However they are worded, all statements below give machine-learned estimates of the named method's results, not calculations or measurements. Some random noise has been added.

In this work, the E_b (neutral pair from neutral constituents, energy released on pairing) for Co on Ge's site next to interstitial H in zinc-blende SiGe (F-43m, an ordered alloy) at the ML-predicted DFT-HSE06 level is about 2.1 eV.
This section concerns the Ag-Ga pair (Ag$_{\mathrm{Si}}$–Ga$_{\mathrm{Si}}$) in silicon, whose binding energy (positive if they attract) (between neutral defects) in ML-predicted DFT-HSE06 is 0.7 eV.
According to ML-predicted DFT-HSE06, the incremental binding energy (separate cluster and interstitial minus the combined complex, all neutral) for an interstitial lithium atom bound to a dopant-vacancy complex of composition SbV in α-germanium equals 1.4 eV.
Based on ML-predicted DFT-HSE06, the binding energy (positive if they attract) (between neutral defects) for the Pd interstitial paired with Au substituting for Si in zinc-blende Si0.5Ge0.5 (F-43m, long-range-ordered alloy) is estimated at 1.1 eV.
The pairing energy (neutral defects, isolated defects minus complex) for the Ta-Se pair (Ta(i)–Se(Si)) in Si-I, according to ML-predicted DFT-HSE06, is about 0.9 eV.
The binding energy (positive if they attract) (between neutral defects) that ML-predicted DFT-HSE06 assigns to the Ti-Ca pair (Ti_i–Ca_Si) in Si-I is 2.71 eV.
Applied to H on Ge's site next to interstitial Zr in zinc-blende SiGe (F-43m, an ordered alloy), ML-predicted DFT-HSE06 gives the E<sub>bind</sub> (neutral defects, energy released on pairing) as about 2.35 eV.
Method: ML-predicted DFT-HSE06; property: binding energy of the complex (neutral pair from neutral constituents, > 0 is attractive); structure: Fe on Ge's site next to W on Ge's site in zinc-blende SiGe (F-43m, an ordered alloy); value: 0.60 eV.
For In on Si's site next to Na on Ge's site in zinc-blende SiGe (F-43m, an ordered alloy), we find the ML-predicted DFT-HSE06 binding energy (neutral defects, positive means attraction) to be 0.6 eV.
Using ML-predicted DFT-HSE06, we find that the trapping energy (energy released when the neutral cluster binds one more neutral interstitial) for α-Ge containing one sulfur atom in an interstitial position attached to a vacancy decorated with three P on adjacent substitutional sites is 2.08 eV.
ML-predicted DFT-HSE06 pairing energy (positive means attraction) for neutral defects for a defect pair of chromium at the germanium position and platinum at the silicon position (CrGe–PtSi) in zincblende SiGe (an ordered alloy): about 0.79 eV.
The complex binding energy (neutral pair from neutral constituents, energy released on pairing) obtained with ML-predicted DFT-HSE06 for In on Ge's site next to interstitial Nb in zinc-blende SiGe (F-43m, an ordered alloy) is 1.94 eV.
Estimated binding energy (positive if they attract) (between neutral defects) for Ga on Ge's site next to interstitial Cr in diamond-cubic Ge (Fd-3m) (ML-predicted DFT-HSE06): 1.68 eV.
For a system consisting of the complex formed by a vanadium-for-germanium substitution and a chromium interstitial defect in zinc-blende Si0.5Ge0.5 (chemically ordered alloy), the ML-predicted DFT-HSE06 complex binding energy for neutral defects (positive if bound) is 1.9 eV.
Evaluating the binding energy (positive if they attract) (between neutral defects) for the Pt interstitial next to O substituting for Si in zinc-blende Si0.5Ge0.5 (ordered alloy phase) with ML-predicted DFT-HSE06 gives 1.65 eV.
